A fitted model's guesses for possibly hypothetical materials:

RaBrF in P4/nmm
functional: ML-r2SCAN+rVV10
energy separation to the next conduction band: 0.50 eV

Al2GeSb2 in Imm2
functional: ML-r2SCAN+rVV10 and r2SCAN
maximum longitudinal piezoelectric strain constant: 1.6 pC/N